* Tl2ThTe3 (C2/m): ML-DFT-r2SCAN mean lattice thermal conductivity with one isotope of each element at 300 K by the Boltzmann equation in r2SCAN 0.58 W/(m K)
* Li(NH3)Br (Cmc21): ML-GW (G0W0 from r2SCAN) estimated band gap 7.74 eV
* monoclinic Nb6VW2 (111) surface (C2/m): ML-RPBE adsorption energy of Cl by RPBE -2.18 eV
* CdSSe (68.75% Se)–In0.5625Ga0.4375As0.3125P0.6875 heterointerface grown on In0.25Ga0.75As(001): ML-HSE06 + spin-orbit coupling (remark: this method failed a lab check) hole barrier from the first layer into the second -0.53 eV